These calculated values have been blurred a little, so none is exact.

Applied to an Al–La defect pair (AlHf–LaHf) in HfO4Zr (Pc, No. 7, modeled as an ordered alloy) (remark: the host may rearrange around Al_Hf–La_Hf(0)), approximate DFT (r2SCAN) gives the metastable acceptor ionization energy (1−/0) as 1.23 eV.
The entry for Y substituting for Ca (YCa) in cubic CaF2 records the approximate hybrid DFT (HSE06) metastable ε(0/1+) − Ev as 9.17 eV.
Going by approximate DFT (r2SCAN), the metastable ε(3−/2−) − Ev for a Ca–In defect pair (CaHf–InHf) in monoclinic HfO2 (P2_1/c, No. 14) should be 1.31 eV.
Result for a Cl–vacancy defect pair (ClO–VO) in monoclinic O2Zr (P2_1/c, No. 14) (remark: Cl_O–v_O(+5) may not be converged), approximate hybrid DFT (HSE06) level, metastable ε(4+/5+) − Ev: about 0.67 eV.
The approximate PBE0 metastable ε(0/1+) − Ev for a C–La defect pair (CO–LaHf) in HfO4Zr (Pc, No. 7, modeled as an ordered alloy) is 3.86 eV.
As for a vacancy of Si next to interstitial H in ZrSiO4 (I41/amd) (remark: the host may rearrange around v_Si–H_i(0)), the metastable acceptor ionization energy (1−/0) with approximate hybrid DFT (HSE06) comes out at about 3.0 eV.
The approximate hybrid DFT (HSE06) data give the metastable ε(2+/3+) − Ev for a Lu–S defect pair (LuHf–SO) in monoclinic HfO2 (remark: a level of Lu_Hf–S_O may be missing) as about 2.0 eV.
With the approximate DFT (r2SCAN) functional, the metastable ε(1+/2+) − Ev for a vacancy–H defect pair (Va_O–H_i) in cubic O3Sc2 (remark: the atom fills the vacancy) works out to about 0.2 eV.
